Estimates, from a fitted model

Columns: ML-estimated formation enthalpy [eV/atom]; ML-estimated volume per atom [Å³]
In₃U₅ = -0.13 25
Cu₅Th = -0.15 15.3
Co₁₃Th = -0.07 12.6
O₄ThTi = -3.7 13.2
Cr₂Th = 0.04 18.7
NaSr3UClO10 = -2.7 15.1
Rb₂U₀.₉Te₀.₁O₄ = -2.8 18.8
Ge₄Np₅ = -0.50 22
Fe₄O₁₇Pu₃ = -2.1 14.2
protactinium tetraiodide = -1.1 40
Y₂.₉₈Th₀.₀₂Fe₅O₁₂ = -2.6 11.9
Eu₃Pu₂ = -0.10 39
Ag₂O₄U = -2.0 14.5
Ga₃Pu₅ = -0.51 23
rhombohedral Al₉Ni₃U (R32) = -0.46 15.8
Br₃Ge₃La₃Pu₂ = -1.4 28
NiO₄U = -2.6 12.1
GeH₄O₁₀U₂ = -2.2 12.8
GePu = -0.74 23
Y2Th3P6 = -1.7 23
protactinium pentafluoride = -3.9 15.4
F₁₃K₃Li₃Np = -3.2 14.4
U₁.₇₁Ti₁.₂₉O₆ = -3.5 12.5